{"compound": "CaNi6In6", "space_group": "Immm", "method": "ML-r2SCAN", "elastic constant C44 [GPa]": 43.4}
{"compound": "CaMg2Ge3MoN8", "space_group": "P-1", "method": "ML-r2SCAN", "elastic constant C44 [GPa]": 61.4}
{"compound": "Y2Rh3Ir2B4", "space_group": "Fmmm", "method": "ML-r2SCAN", "elastic constant C44 [GPa]": 91.1}
{"compound": "Ti5Co2O12", "space_group": "P1", "method": "ML-r2SCAN+U", "elastic constant C44 [GPa]": 73.7}
{"compound": "Er4GeRh3", "space_group": "Cmmm", "method": "ML-r2SCAN+rVV10", "elastic constant C44 [GPa]": 38.1}
{"compound": "CaZrAs2", "space_group": "R-3m", "method": "ML-r2SCAN", "elastic constant C44 [GPa]": 64.0}
{"compound": "Ta4Fe2AgO12", "space_group": "Im-3", "method": "ML-r2SCAN", "elastic constant C44 [GPa]": 78.6}
{"compound": "BaAu2SnAl", "space_group": "I-4m2", "method": "ML-r2SCAN", "elastic constant C44 [GPa]": 30.5}
{"compound": "NdFe4Zn8", "space_group": "I4/mmm", "method": "ML-r2SCAN", "elastic constant C44 [GPa]": 44.0}
{"compound": "NdPtGe", "space_group": "P63mc", "method": "ML-r2SCAN", "elastic constant C44 [GPa]": 37.2}
{"compound": "Rb3AuSi4", "space_group": "Pmma", "method": "ML-r2SCAN", "elastic constant C44 [GPa]": 7.8}
{"compound": "Y6Zn12Ir2PtRh3", "space_group": "Cmmm", "method": "ML-r2SCAN", "elastic constant C44 [GPa]": 39.1}
{"compound": "YThIn2", "space_group": "P4/mmm", "method": "ML-r2SCAN", "elastic constant C44 [GPa]": 51.3}
{"compound": "Mg4TaAlRh2", "space_group": "R-3m", "method": "ML-r2SCAN", "elastic constant C44 [GPa]": 39.8}
{"compound": "calcium hexafluoroplatinate", "space_group": "C2/c", "method": "ML-r2SCAN", "elastic constant C44 [GPa]": 24.2}
{"compound": "MgNi4B3", "space_group": "Pmmm", "method": "ML-r2SCAN", "elastic constant C44 [GPa]": 92.5}
{"compound": "YCu4Ga6", "space_group": "I-42m", "method": "ML-r2SCAN", "elastic constant C44 [GPa]": 45.1}
{"compound": "RhIrAgSi", "space_group": "P4/m", "method": "ML-r2SCAN", "elastic constant C44 [GPa]": 65.5}
{"compound": "GaCu3", "space_group": "Pm-3m", "method": "ML-r2SCAN", "elastic constant C44 [GPa]": 81.7}
{"compound": "Ag5InF8", "space_group": "C2/m", "method": "ML-r2SCAN", "elastic constant C44 [GPa]": 4.3}
{"compound": "Ca3Y2Al2In4Sb10", "space_group": "Imm2", "method": "ML-r2SCAN+rVV10 and r2SCAN", "elastic constant C44 [GPa]": 18.5}
{"compound": "Ca2MnZr3Ge4", "space_group": "P-4m2", "method": "ML-r2SCAN", "elastic constant C44 [GPa]": 51.4}
{"compound": "SrScC", "space_group": "C2/m", "method": "ML-r2SCAN", "elastic constant C44 [GPa]": 14.1}
{"compound": "YAlAu3", "space_group": "Cmcm", "method": "ML-r2SCAN", "elastic constant C44 [GPa]": 30.8}
{"compound": "La2Ga3Si", "space_group": "Fmmm", "method": "ML-r2SCAN", "elastic constant C44 [GPa]": 62.4}
{"compound": "Hf3Nb20C6", "space_group": "R-3m", "method": "ML-r2SCAN", "elastic constant C44 [GPa]": 65.5}
{"compound": "La2NbV9Sn3", "space_group": "P4/mmm", "method": "ML-r2SCAN", "elastic constant C44 [GPa]": 45.0}
{"compound": "Al6Ga4W5O25", "space_group": "P-42m", "method": "ML-r2SCAN", "elastic constant C44 [GPa]": 116.4}
{"compound": "Ni2RuZn3", "space_group": "P4/mmm", "method": "ML-r2SCAN", "elastic constant C44 [GPa]": 122.1}
{"compound": "In2UBr6", "space_group": "P21/c", "method": "ML-r2SCAN+U", "elastic constant C44 [GPa]": 5.1}
{"compound": "HfNbRh4", "space_group": "Immm", "method": "ML-r2SCAN", "elastic constant C44 [GPa]": 99.2}
{"compound": "Ge3H3MnNaO6", "space_group": "P213", "method": "ML-r2SCAN+U+rVV10 and HSE06", "elastic constant C44 [GPa]": 16.4}